Estimates, from a fitted model

Columns: ML-estimated forbidden gap [electronvolts]; ML-estimated enthalpy of formation [eV/atom]
Al4.98In0.02C3N (P63/mmc) = 2.22, -0.53
Mg0.37Mn0.63SiN2 = 3.71, -1.18
Lu0.52Pr0.48VO4 (No. 141) = 3.47, -3.14
Cs0.2Rb0.8SnI3 = 1.56, -0.98
CeTeF (No. 129) = 1.63, -2.94
NbK3Te4 (No. 215) = 1.78, -0.89
Rb2SiS2 = 3.14, -1.17
Ca2CdWO6 = 3.47, -2.63
Ag2Cr3SnS8 = 1.04, -0.68
Ta0.1Nb0.9Se0.89N = 0.85, -0.97
Al2SiS = 1.80, -0.54
Be2HfCu2Se5 = 1.45, -0.87
CsYCdS3 = 3.25, -1.69
NaAsWO5 = 3.58, -1.96
YEuO3 = 3.92, -3.73
Al5.76Fe0.24O10Pb = 4.54, -3.10